Y21Mg7Pt20 (P4/mmm) by ML-DFT (r2SCAN) => Young's modulus of elasticity 92 GPa
BaZn2Sb2 (P-3m1) by ML-r²SCAN+rVV10 => Young's modulus of elasticity 49.5 GPa